Values estimated by a neural network for known or invented materials (not calculations)

When ordered Zn0.2Cd0.8Te(11-23) (R3m, No. 160) is calculated with ML-r2SCAN+rVV10, the surface energy is 0.48 J/m2.

When PtTe2 on c-BN(001) is calculated with ML-DFT-r2SCAN, the interface energy is 4.44 J/m².

When LaGa18B5N24 (P1, No. 1) is calculated with ML-HSEsol, the predicted band gap is 3.41 eV.

We ran ML-r2SCAN+rVV10 on a film of palladium (111) on molybdenum trioxide (100) (molybdite type) (remark: this method failed a lab check) and found that its work of separation is 0.72 J/m².

When hexagonal titanium (0001) deposited on tetragonal copper dialuminide (211), fit 3 is calculated with ML-r2SCAN+rVV10 (remark: this method failed a lab check), the work of separation is 3.75 J/m².

We ran an ML model of a dielectric-dependent hybrid with spin–orbit coupling on BaxPb1−xSnO3 (x = 0.5)/NaxAg1−xTaO3 (x = 0.5), coherently strained to (001)-oriented PbSn0.5Ti0.5O3 (remark: this method failed a lab check) and found that its hole barrier from the first layer into the second is -0.29 eV.

When Dy(SeO3)Br (Pnma) is calculated with ML-DFT-r2SCAN, the static dielectric constant is 8.6.

We ran ML-r2SCAN+rVV10 on the (001) surface of BaYPdSe3 (P21/m) and found that its work function is 4.56 eV.

We ran ML-GW (G₀W₀@r2SCAN) on SmZrS2N (Pmn21, No. 31) (remark: 4f levels left out) and found that its predicted band gap is 2.42 eV.

When the Mo3Au/a-ZrO2 interface is calculated with ML-DFT-r2SCAN (remark: a learned potential made the glass; this method failed a lab check), the effective work function is 4.18 eV.

We ran ML-DFT-r2SCAN on the Nb3Zr/a-Al2O3 interface (remark: a learned potential made the glass; this method failed a lab check) and found that its effective work function is 3.77 eV.

We ran ML-r2SCAN+rVV10 with HSE06 band edges on I-43m Li3NbO4(100) on R-3m Bi2Te3(0001) and found that its valence offset (film less substrate) is -2.03 eV.

When Gd3Si5 on AlGaN2(0001) is calculated with ML-DFT-r2SCAN, the interface energy is 0.56 J/m².

When Mg2Ir5AsSi2 (P4/mbm) is calculated with ML-DFT-r2SCAN, the plasma frequency is 4.23 eV.

We ran ML-r2SCAN+rVV10 on Pd(111) on GaN(11−20) (wurtzite structure) (remark: this method failed a lab check) and found that its work of separation is 2.25 J/m².

We ran ML-r2SCAN+rVV10 on Pb6LaO7I (P-1, No. 2) and found that its hole mass is 2.35 m_e.

We ran ML-DFT-r2SCAN on the Pt–Ni antisite pair in HfNiPt2 (P4/mmm, No. 123) (charge: 0) and found that its energy to exchange two nearby atoms is 0.57 eV.

We ran ML-DFT-r2SCAN on Hf2ZrO6(10-2) (P21/c, No. 14) and found that its ionization energy is 6.97 eV.

When the cubic cadmium selenide (110)/tetragonal barium molybdate (001) interface is calculated with ML-r2SCAN+rVV10 with HSE06 band edges, the valence offset (film less substrate) is 2.56 eV.

When La(001) on MoSi2(110) (molybdenum disilicide structure) is calculated with ML-r2SCAN+rVV10 (remark: this method failed a lab check), the work of separation is 2.77 J/m².

We ran ML-r2SCAN+rVV10 on a film of tungsten (110) on yttrium orthovanadate (100) (zircon type) (remark: this method failed a lab check) and found that its work of separation is 1.44 J/m².

We ran ML-r2SCAN+rVV10 on amorphous Al43Si27Hf17Zr13 oxynitride with 50% N (remark: a learned potential made the glass) and found that its formation energy is -2.28 eV/atom.

When Si1−xGex (x = 0.03125)/Si1−xGex (x = 0.0625), coherently strained to (001)-oriented Ge is calculated with ML-HSE06 with spin–orbit coupling (remark: this method failed a lab check), the hole barrier from the first layer into the second is -0.02 eV.

When CePt2B (P6222, No. 180) is calculated with ML-DFT-r2SCAN, the predicted band gap is 0.00 eV.

We ran ML-HSE06 with spin–orbit coupling on In0.625Ga0.375As0.625Sb0.375/In0.6875Al0.3125As0.1875Sb0.8125, coherently strained to (001)-oriented GaSb (remark: this method failed a lab check) and found that its hole barrier from the first layer into the second is -0.23 eV.

When CuSbS2 (copper antimony disulphide) (C2/c, No. 15) (at T = 300 K) is calculated with ML-r2SCAN+rVV10, the isotopically pure lattice thermal conductivity is 1.66 W/(m K).

We ran ML-DFT-r2SCAN on Sc3CoIn (Fmmm) and found that its predicted band gap is 0.00 eV.

We ran ML-r2SCAN+U on Ti2Si3GeO12(001) (Cm, No. 8) and found that its surface energy is 0.92 J/m2.

We ran ML-r2SCAN+rVV10 with HSE06 band edges on the tantalum carbide (100)/1L-HfS2 junction (remark: this method failed a lab check) and found that its electron barrier is 0.25 eV.

When ZrO2–Al2O3–TiO2–Y2O3 glass (69.5 mol% ZrO2, 18.9 mol% Al2O3, 8.5 mol% TiO2, 3 mol% Y2O3) is calculated with ML-r2SCAN+rVV10 (remark: a learned potential made the glass), the density is 4.80 g/cm³.

We ran ML-DFT-HSE06 on EuZnBi2TeSe2S2 (P-1) and found that its predicted band gap is 1.12 eV.

When MgBeH4 (I41md, No. 109) is calculated with ML-DFT-r2SCAN, the bulk modulus is 53 GPa.